NiMgZr4 in P4mm by ML-r²SCAN => shear modulus 41.2 GPa
BiLi₂SbS₄ in R3̄m by ML-r2SCAN+rVV10 => shear modulus 29.0 GPa